Rough figures, taken from calculations and perturbed at random

[approximate DFT-HSE06] h-BN (P6_3/mmc), complex formed by a C substitutional on B and antisite N on the B sublattice (CB–NB) (remark: some electrons of C_B–N_B(-2) may be the host's own; the host may rearrange around N_B(-1)): complex binding energy (energy cost of separating the pair) for Fermi level at the conduction band minimum = 1.73 eV
[approximate DFT-HSE06] C (Fd-3m), Be on C's site next to O on C's site: complex binding energy (energy cost of separating the pair) for Be(C)′ + O(C)^• -> (Be(C)–O(C))^× = 5.29 eV
[approximate DFT-HSE06] Si, complex formed by a substitutional Au impurity and a substitutional C impurity (AuSi–CSi): complex binding energy (energy cost of separating the pair) for Fermi level at the conduction band minimum = 0.81 eV
[approximate DFT-HSE06] 4H-SiC (P63mc), vacancy of C next to a vacancy of Si (remark: v_Si can rearrange into a lower defect): complex binding energy (energy cost of separating the pair) for V(C)^• + V(Si)′ -> (V(C)–V(Si))^× = 3.92 eV
[approximate DFT-HSE06] baddeleyite (ZrO2), complex formed by a Mg substitutional on Zr and a Ta substitutional on Zr (MgZr–TaZr) (remark: the host may rearrange around Mg_Zr–Ta_Zr(+2); the host may rearrange around Mg_Zr(+1)): complex binding energy (energy cost of separating the pair) for Mg(Zr)^• + Ta(Zr)^• -> (Mg(Zr)–Ta(Zr))^•• = -0.16 eV
[approximate DFT-HSE06] HfZrO4 (Pc), complex formed by an Al substitutional on Zr and a Si substitutional on Hf (AlZr–SiHf), ordered arrangement of the alloy atoms: complex binding energy (energy cost of separating the pair) for Al(Zr)′ + Si(Hf)^• -> (Al(Zr)–Si(Hf))^× = 0.55 eV
[approximate DFT-HSE06] monoclinic HfO2 (P2_1/c), complex formed by a N substitutional on O and a Ta substitutional on Hf (NO–TaHf): complex binding energy (energy cost of separating the pair) for N(O)^•• + Ta(Hf)^• -> (N(O)–Ta(Hf))^••• = -0.66 eV
[approximate DFT-HSE06] GaP, complex formed by a Mg substitutional on Ga and a Mg substitutional on Ga (MgGa–MgGa): complex binding energy (energy cost of separating the pair) for Fermi level at the valence band maximum = 0.29 eV
[approximate DFT-HSE06] bixbyite In2O3 (Ia-3), Zr on In's site next to Zr on In's site: complex binding energy (energy cost of separating the pair) for Fermi level at the host's own trapped hole's level = -0.36 eV
[approximate DFT-HSE06] tetragonal SrTiO3 (I4/mcm), Na on Sr's site next to Sc on Ti's site (remark: sensitive to the host's soft mode; the perfect host can distort, which the reference lacks; the host may rearrange around Na_Sr–Sc_Ti(0)): complex binding energy (energy cost of separating the pair) for neutral defects = 0.77 eV